Surrogate-model predictions

estimated r2SCAN+rVV10 gives tetragonal HfSiS(001) grown on triclinic HfZrO₄(101) [baddeleyite (-101)] (remark: this method failed a lab check: work of separation) a work of separation of 1 J/m^2.
estimated r2SCAN+rVV10 gives orthorhombic CaPtO₃(001) grown on cubic CaTe(100) a work of separation of 1.1 J/m^2.
estimated r2SCAN+rVV10 gives P-3m1 MgBe2N2(10-11) on C2/m ZnV2O6(001) a work of separation of 1.2 J/m^2.
estimated r2SCAN+rVV10 gives rhombohedral Y₂C(0001) grown on orthorhombic Ni₂Ge(100) a work of separation of 3 J/m^2.
estimated r2SCAN+rVV10 predicts that cubic TbMg(100) grown on TaN(101̄1) [P6̄m2] has a work of separation of 3.5 J/m^2.
estimated r2SCAN+rVV10 predicts that the ZrO₂(001) (tetragonal zirconia structure)–Al₃Sc(111) interface (remark: this method failed a lab check: a work of adhesion's change between two substrates) has a work of separation of 1.3 J/m^2.
estimated r2SCAN+rVV10 predicts that trigonal CaMg₂Sb₂(0001) grown on tetragonal MgSiAs₂(110) has a work of separation of 0.7 J/m^2.
estimated r2SCAN+rVV10 predicts that Pnnm NiSb2(010) on Pbca HfO2(010) (remark: this method failed a lab check: work of separation) has a work of separation of 0.8 J/m^2.
estimated r2SCAN+rVV10 predicts that cubic Pb(100) grown on cubic LaPt₂(100) has a work of separation of 1.7 J/m^2.
estimated r2SCAN+rVV10 predicts that cubic Po(100) grown on hexagonal Mg(0001) has a work of separation of 0.9 J/m^2.
estimated r2SCAN+rVV10 predicts that hexagonal Ti₂AlC(0001) grown on orthorhombic NbB(001) has a work of separation of 4.1 J/m^2.
estimated r2SCAN+rVV10 predicts that cubic GaN(110) grown on cubic PbSe(100) has a work of separation of 0.7 J/m^2.
estimated r2SCAN+rVV10 predicts that the Si-terminated Mo₃Si(110) (A15 type)–NiAl(110) interface (remark: this method has passed no lab check, and failed one on pairs that react) has a work of separation of 3.1 J/m^2.
estimated r2SCAN+rVV10 gives cubic K₂O(111) grown on cubic AlP(110) a work of separation of 0.4 J/m^2.
estimated r2SCAN+rVV10 gives Fm-3m LaSb(100) on P-62m TaN(10-11) a work of separation of 1.9 J/m^2.
estimated r2SCAN+rVV10 predicts that the SiO₂(101) (α-cristobalite structure)–Li(110) interface (remark: this method failed a lab check: a work of adhesion's change between two substrates) has a work of separation of 0.4 J/m^2.
estimated r2SCAN+rVV10 gives the KCl(110) (rock salt type)–Zn(0001) interface (remark: this method failed a lab check: a work of adhesion's change between two substrates) a work of separation of 0.4 J/m^2.
estimated r2SCAN+rVV10 gives P4/mmm PdHg(101) on I4/mmm TiGa3(112) a work of separation of 2.1 J/m^2.
estimated r2SCAN+rVV10 predicts that Pmmn TaNi3(100) on P42/mnm IrO2(100) has a work of separation of 4 J/m^2.
estimated r2SCAN+rVV10 predicts that the AlF₃(011̄2) (rhombohedral trifluoride type)–Ce(111) interface (remark: this method failed a lab check: a work of adhesion's change between two substrates) has a work of separation of 1.1 J/m^2.
estimated r2SCAN+rVV10 predicts that cubic PtIn₂(111) grown on hexagonal Ti₂AlN(0001) has a work of separation of 3.1 J/m^2.
estimated r2SCAN+rVV10 gives hexagonal ScB₂(0001) grown on tetragonal Ir₃Si(101) a work of separation of 5.4 J/m^2.
estimated r2SCAN+rVV10 gives cubic NbRh₃(110) grown on cubic V₃Ge(110) a work of separation of 6.2 J/m^2.
estimated r2SCAN+rVV10 predicts that tetragonal InGaAs₂(100) [zincblende (110)] grown on cubic CsAu(110) has a work of separation of 0.7 J/m^2.